Estimated by a model fitted to DFT

{"formula": "Fm-3m MgO(100)/R-3m NaN3(11-20)", "xc": "ML-r2SCAN+rVV10", "ideal work of separation (W_sep) [J/m^2]": 0.51}
{"formula": "I41md NbP(001)/Fm-3m HgF2(111)", "xc": "ML-r2SCAN+rVV10", "remark": "this method failed a lab check: work of separation", "ideal work of separation (W_sep) [J/m^2]": 4.03}
{"formula": "Pm-3m TmTl(100)/F-43m GaSb(100)", "xc": "ML-r2SCAN+rVV10", "remark": "this method failed a lab check: work of separation", "ideal work of separation (W_sep) [J/m^2]": 2.31}
{"formula": "Pm-3m TmIn3(111)/Pm-3m FeRh(111)", "xc": "ML-r2SCAN+rVV10", "ideal work of separation (W_sep) [J/m^2]": 2.98}
{"formula": "Im-3m Ra(110)/Fd-3m LiGa(110)", "xc": "ML-r2SCAN+rVV10", "ideal work of separation (W_sep) [J/m^2]": 1.07}
{"formula": "P42/nmc ZrO2(001)/Pna21 ZnSiN2(010)", "xc": "ML-r2SCAN+rVV10", "ideal work of separation (W_sep) [J/m^2]": 3.13}
{"formula": "Pm-3m HfIr3(111) on P6/mmm BaAg5(11-21)", "xc": "ML-r2SCAN+rVV10", "ideal work of separation (W_sep) [J/m^2]": 2.57}
{"formula": "F-43m SiC(110)/Ama2 Sr2GeSe4(010)", "xc": "ML-r2SCAN+rVV10", "ideal work of separation (W_sep) [J/m^2]": 1.08}
{"formula": "Pbcn W2C(010)/P6/mmm SrPd5(10-10)", "xc": "ML-r2SCAN+rVV10", "ideal work of separation (W_sep) [J/m^2]": 4.23}
{"formula": "P63/mmc MnAs(10-10)/Pnma La2TiO5(001)", "xc": "ML-r2SCAN+rVV10", "remark": "this method failed a lab check: work of separation", "ideal work of separation (W_sep) [J/m^2]": 1.34}
{"formula": "Cmcm TiSi2(010)/Fm-3m Ac(111)", "xc": "ML-r2SCAN+rVV10", "ideal work of separation (W_sep) [J/m^2]": 2.52}
{"formula": "P63/mmc Pr(0001)/Pnma Pd3B(010)", "xc": "ML-r2SCAN+rVV10", "ideal work of separation (W_sep) [J/m^2]": 3.28}
{"formula": "P63/mmc MoTe2(0001)/P-3m1 CaZn2P2(0001)", "xc": "ML-r2SCAN+rVV10", "ideal work of separation (W_sep) [J/m^2]": 0.4}
{"formula": "P6/mmm ThNi2(10-10) on Fm-3m Ag(110)", "xc": "ML-r2SCAN+rVV10", "ideal work of separation (W_sep) [J/m^2]": 3.22}
{"formula": "P213 CoSi(110)/Pnma CaSnO3(100)", "xc": "ML-r2SCAN+rVV10", "remark": "this method failed a lab check: work of separation", "ideal work of separation (W_sep) [J/m^2]": 1.91}
{"formula": "Pm-3m LaAlO3(110)/Pna21 ZnSiN2(010)", "xc": "ML-r2SCAN+rVV10", "ideal work of separation (W_sep) [J/m^2]": 2.05}